amorphous SiO2/HfO2 with an oxide layer of 75% Mo and 25% Pr by ML-r²SCAN (remark: a learned potential made the glass; this method failed a lab check; the HfO2 is largely crystalline) → threshold shift -0.357 V